Estimated by a model fitted to DFT

Q: What does ML-estimated r²SCAN give for Re migration by the vacancy mechanism in TaN in P-6m2 (WC-type, on N's site, paired with a vacancy of N)?
A: The migration barrier is 4.86 eV.

Task: estimate the estimated r²SCAN result for Fe diffusing interstitially in monoclinic HfO2 (net charge 0).
Answer: migration barrier 2.32 eV